Rough figures, taken from calculations and perturbed at random

Within approximate HSE06, the O vacancy beside substitutional N on the O sublattice in monoclinic ZrO2 [P21/c] is found to have a binding energy (positive if they attract) (N_O(+2) + v_O(+2) → N_O–v_O(+4)) of -0.41 eV.

Within approximate r2SCAN, Pd on Co moving with a neighbouring V_Co in Co [P63/mmc] (hcp) is found to have a migration energy (in all three dimensions) of 1.55 eV.

Within approximate HSE06, P on N's site next to P on N's site in wurtzite GaN [P63mc] is found to have a complex binding energy, P_N(+1) + P_N(+1) → P_N–P_N(+2) of 1.9 eV.

Within approximate r2SCAN, diffusing Al interstitials in charge state +1 in InP [F-43m] (zinc-blende) is found to have a migration energy (in all three dimensions) of 1.01 eV.

Within approximate HSE06, a N_O substitution next to a vacant Zn site in crystalline InGaZnO4, with Ga and Zn ordered in rows (remark: N_O–v_Zn(+3) can rearrange into a lower defect; the host may rearrange around N_O–v_Zn(+3); N_O–v_Zn can rearrange into a lower defect) is found to have a binding energy with the Fermi level at mid-gap of 2.88 eV.

The nearest-neighbour configuration of the C-on-S substitution and Nb substituting for W in tungstenite (WS2) [P63/mmc] was studied in approximate HSE06, where its thermodynamic -1/-2 level above the valence band equals 1.08 eV.

The vanadium–vacancy pair moving on the Au sublattice in gold (Au) was studied in approximate r2SCAN, where its three-dimensional migration energy equals 0.26 eV.

Within approximate HSE06, the As_Si-B_Si complex in 4H-SiC is found to have a binding energy of the neutral pair of 3.34 eV.

Within approximate HSE06, Re substituting for Mo next to Se replacing a S atom in bulk 2H-MoS2 (remark: the donor level of Re_Mo is probably too deep) is found to have a binding energy (positive if they attract) (Re_Mo(+1) + Se_S(0) → Re_Mo–Se_S(+1)) of -0.22 eV.

Ba on Hf's site next to F on O's site in monoclinic HfO2 [P21/c] was studied in approximate HSE06, where its reaction energy gain for Ba_Hf(-2) + F_O(+1) → Ba_Hf–F_O(-1) equals 0.76 eV.

Within approximate r2SCAN, Al_int in charge state +3 in SrTiO3 (tetragonal) is found to have a rate-limiting migration barrier (in all three dimensions) of 1.04 eV.

Within approximate HSE06, a single Zr atom replacing Al immediately neighbouring one Ti atom in place of a host Al atom in wurtzite AlN [P63mc] is found to have an energy released by the reaction Ti_Al(0) + Zr_Al(0) → Ti_Al–Zr_Al(0) of 0.76 eV.

Within approximate HSE06, the V_As defect next to one O atom in place of a host As atom in zinc-blende AlAs [F-43m] (remark: the host may rearrange around O_As–v_As(+2); the host may rearrange around O_As–v_As(+1); O_As–v_As can rearrange into a lower defect) is found to have a +2/+1 level, VBM-referenced of 0.83 eV.

Within approximate r2SCAN, gallium migration by the interstitial mechanism in ZnS [F-43m] (zinc-blende, charge +3) is found to have a migration barrier (in all three dimensions) of 2.59 eV.

Interstitial Zr atoms with charge +4 in BeO [P63mc] (wurtzite) was studied in approximate r2SCAN (remark: In r2SCAN a form with the displaced host atom further from the guest, or the host further rearranged, lies up to 0.1 eV below the lowest compact form), where its energy barrier for diffusion (excluding formation) (in all three dimensions) equals 2.25 eV.

Within approximate HSE06, substitutional Ca on the Al site immediately neighbouring the Hf_Al substitutional defect in alpha-Al2O3 is found to have a +1/0 ionization level above the VBM of 0.58 eV.

Sr on Hf's site next to interstitial H in HfZrO4 [Pc] (an ordered alloy) was studied in approximate HSE06 (remark: the host may rearrange around Sr_Hf–H_i(+2); the host may rearrange around Sr_Hf(+1)), where its complex binding energy for total charge +2 equals 0.37 eV.

The nearest-neighbour pair of substitutional C on the Si site and the Zn_Si substitutional defect in Si-I was studied in approximate HSE06, where its binding energy for C_Si(0) + Zn_Si(0) → C_Si–Zn_Si(0) equals 0.61 eV.

Zr substituting for Ga immediately neighbouring an interstitial O atom in monoclinic Ga2O3 was studied in approximate HSE06, where its binding energy (positive if they attract) (between neutral defects) equals 2.66 eV.

Within approximate HSE06, the 1NN complex of a single Zr atom replacing Y with Ge occupying one Y site in cubic Y2O3 [Ia-3] is found to have a +2/0 level below the conduction band minimum of 1.92 eV.

A Si_La substitution paired with silicon in place of one lanthanum atom in hexagonal La2O3 [P-3m1] was studied in approximate HSE06, where its binding energy for all-neutral constituents equals 1.18 eV.

Migration of interstitial Pt in CaF2 [Fm-3m] (fluorite-type, charge 0) was studied in approximate r2SCAN, where its long-range migration barrier (in all three dimensions) equals 1.03 eV.

As on C's site next to Mg on C's site in diamond was studied in approximate HSE06, where its 0/-1 level below the conduction band minimum equals 2.56 eV.

The V_Si-O_i pair in β-Si3N4 [P63/m] was studied in approximate HSE06 (remark: v_Si–O_i can rearrange into a lower defect; v_Si can rearrange into a lower defect), where its fixed-charge binding energy (q = -3) equals 0.34 eV.